ML-DFT (r2SCAN) predicts that a single arsenic impurity atom in Nb (niobium) has a solution energy referenced to the solute's elemental chemical potential of -1.24 eV.
ML-DFT (r2SCAN) gives a single platinum impurity atom in Sn (tin) (space group No. 223) a solution energy referenced to the solute's elemental chemical potential of -0.32 eV.
ML-r²SCAN+rVV10 predicts that a single iridium impurity atom in Ga (gallium) (space group No. 194) has a solution energy referenced to the solute's elemental chemical potential of -0.75 eV.
ML-DFT (r2SCAN) predicts that a dilute Y solute in Re (space group P63/mmc) has a solution energy referenced to the solute's elemental chemical potential of 2.71 eV.
ML-DFT (r2SCAN) predicts that a single nickel impurity atom in Cu (copper) has a solution energy referenced to the solute's elemental chemical potential of 0.08 eV.
ML-DFT (r2SCAN) gives a dilute Ir solute in Be (space group Fm-3m) a solution energy referenced to the solute's elemental chemical potential of -1.08 eV.
ML-DFT (r2SCAN) gives a single titanium impurity atom in Mo (molybdenum) a solution energy referenced to the solute's elemental chemical potential of -0.98 eV.
ML-r²SCAN+rVV10 predicts that a single sulfur impurity atom in Sb (antimony) (space group No. 166) has a solution energy referenced to the solute's elemental chemical potential of 0.23 eV.
ML-DFT (r2SCAN) predicts that a dilute Ag solute in Pt (space group Fm-3m) has a solution energy referenced to the solute's elemental chemical potential of 0.06 eV.
ML-DFT (r2SCAN) gives a single aluminum impurity atom in Hf (hafnium) (space group No. 225) a solution energy referenced to the solute's elemental chemical potential of -0.59 eV.
ML-DFT (r2SCAN) gives a single copper impurity atom in α-chromium a solution energy referenced to the solute's elemental chemical potential of 0.90 eV.
ML-DFT (r2SCAN) predicts that a dilute Re solute in Os (space group P63/mmc) has a solution energy referenced to the solute's elemental chemical potential of 0.20 eV.
ML-DFT (r2SCAN) predicts that a dilute Sc solute in Ni (space group Fm-3m) has a solution energy referenced to the solute's elemental chemical potential of -0.78 eV.
ML-DFT (r2SCAN) gives a single nitrogen impurity atom in Pd (palladium) a solution energy referenced to the solute's elemental chemical potential of 1.65 eV.
ML-DFT (r2SCAN) predicts that a single copper impurity atom in Mn (manganese) (space group No. 229) has a solution energy referenced to the solute's elemental chemical potential of 0.10 eV.